Machine-learning estimates for known or invented materials.

amorphous Si51N24H16O9 at 1.530 g/cm³ | ML-r2SCAN+rVV10 (remark: a learned potential made the glass) | formation energy: -0.57 eV/atom